Estimates for ideal, clean interfaces

TaAs2(20-1) [C2/m] on Ge(110) [Fd-3m] by ML-r2SCAN+rVV10 (remark: this method failed a lab check: work of separation) => work per unit area to separate the interface into two free surfaces 1.57 J/m2